Estimates, from a fitted model

# ML-estimated heat of formation [eV/atom]; ML-estimated Debye temperature [K]; ML-estimated atomic volume [Å³]
IrBi3 -0.13 150 28
BiLuO3 -2.52 280 14.7
Cs2LiP -0.49 140 36
NbO4 -1.84 300 14.8
CsPb2 -0.28 98 42
Sc(HO)3 -2.08 520 8.9
NaWO2 -1.87 470 10.6
KTeF3 -2.24 200 19.4
YRu2 -0.26 260 17.7
CeMg2 -0.12 240 28
CsIn3NiTe2S4 -0.73 170 29
Li5TiBO6 -2.63 660 9.1
TbSi3SN3F4 -2.47 410 14.8
NiOsO3 (P2_1/m) -1.13 420 10.0
MgSiSnO5 -2.72 570 11.5
Ti2GeRh3 -0.80 380 14.5
Y0.96Ho0.04B5.9 -0.45 690 9.8
LuGa -0.67 260 22
CoF4 -1.63 270 12.5
CdTeO4 -1.27 340 12.7
Li4B3H13 -0.33 410 8.8
Ag4Sn4H6Se2S -0.07 170 18.0
CeS2O6 -2.24 290 15.1
ZrPd5 -0.55 310 15.4